Estimates, from a fitted model

Table. ML-estimated band gap [eV].
Na0.1K0.9ClO3: 7.90
AgTeAsO5 (space group No. 60): 3.31
CeC2F11: 5.85
WAg4Ti2Ba2Se10: 1.09
GaSmBa2S5: 3.00
IrMo2La2SrO10: 1.07
CaRb3HAs2O8: 5.29
MoLaN3: 1.08
Zr0.986Hf0.014STe: 0.65
Sc6TbCsSe11: 1.22
Mg0.7Mn0.3Te (space group No. 225): 2.25
La4TmSbSe9 (space group P41212): 1.13
GaP0.6As2.4O9: 4.73
Nb4CaO11: 3.71
WBaCaSrO6: 3.57
Na3GeTe3: 1.90
Tb4Ga0.94In0.06SbS9: 2.22
CuTi1.2Fe0.8S4: 0.42
Sr0.85Ba0.15Nd2O6 (space group No. 162): 4.25
Si0.85Ir0.15C: 2.60
Ta2Mg2SrSi3O14: 4.91
InCsO2: 3.49
BaSb4S7: 1.69
AlMg2SrN3: 3.33
RbMn0.4Sr0.6F3: 6.33
Ho1.84Pr0.16TeO2: 2.16
Cu0.95Li0.05CSNI0.01: 3.75
Cd3(SI)2: 2.61
Cu1.96S0.95Se0.05: 1.96
Li0.56GaAg0.44Se2: 2.32
CaBiO5: 2.62
Cu3S2Br2: 1.38